A fitted model's guesses for materials that may not exist (not simulated directly).

Compound & Symmetry & Method & Predicted energy gap [eV] \\
\hline
Sn$_{15}$Be$_8$TiCa$_8$P$_{32}$ & P$\bar{4}$, #81 & ML-r2SCANh & 1.51 \\